Estimates for ideal, clean interfaces

estimated r²SCAN+rVV10 predicts that MgF2(110) on Er2O2Se(0001) has a work of separation of 0.88 J/m².

estimated r²SCAN+rVV10 gives In(001) on Mg2SiO4(100) (remark: this method failed a lab check: work of separation) a work of separation of 0.64 J/m².

estimated r²SCAN+rVV10 predicts that In(101) on SiSe2(010) (remark: this method failed a lab check: work of separation) has a work of separation of 0.26 J/m².

estimated r²SCAN+rVV10 predicts that NbSb2(20-1) on V2AlC(0001) has a work of separation of 3.41 J/m².

estimated r²SCAN+rVV10 predicts that Cu3Au(111) on Ta-terminated Ta2B(001) (remark: this method has passed no lab check, and failed one on pairs that react) has a work of separation of 3.99 J/m².

estimated r²SCAN+rVV10 predicts that In(101) on MgO(001) (rock salt structure) (remark: this method failed a lab check: a work of adhesion's change between two substrates) has a work of separation of 0.4 J/m².

estimated r²SCAN+rVV10 gives TeO3(01-12) on Ba2PCl(0001) a work of separation of 1.83 J/m².

estimated r²SCAN+rVV10 predicts that PtCoO2(0001) on V6C5(0001) has a work of separation of 6.8 J/m².

estimated r²SCAN+rVV10 gives Si(100) on BeTe(110) a work of separation of 1.04 J/m².

estimated r²SCAN+rVV10 gives Na(100) on TaRu(110) a work of separation of 1.45 J/m².

estimated r²SCAN+rVV10 predicts that Y2C3(100) on SmSF(001) (remark: this method failed a lab check: work of separation) has a work of separation of 1.45 J/m².

estimated r²SCAN+rVV10 predicts that Zr2Ni(110) on Li3Sb(111) (remark: this method failed a lab check: work of separation) has a work of separation of 1.53 J/m².

estimated r²SCAN+rVV10 gives TaTe2(20-1) on TiSb2(112) a work of separation of 0.63 J/m².

estimated r²SCAN+rVV10 predicts that I4/mmm ZrAl3(001) on P42/mnm MgSb2O6(001) (remark: this method failed a lab check: work of separation) has a work of separation of 4.45 J/m².

estimated r²SCAN+rVV10 gives Cr3C2(001) on V(110) a work of separation of 5.96 J/m².

estimated r²SCAN+rVV10 gives Al(111) on O-terminated PtCoO2(0001) (remark: this method has passed no lab check, and failed one on pairs that react) a work of separation of 4.56 J/m².